These calculated values have been blurred a little, so none is exact

{"formula": "HfZrO4", "sg": "Pc", "case": "F substituting for O directly beside substitutional W on the Hf site, an ordered alloy", "xc": "approximate HSE06", "remark": "some electrons of F_O–W_Hf(-2) may be the host's own; some electrons of F_O–W_Hf(-5) may be the host's own; F_O–W_Hf(-5) may not be converged", "(-2/-5) level measured from the valence band maximum [eV]": 4.77}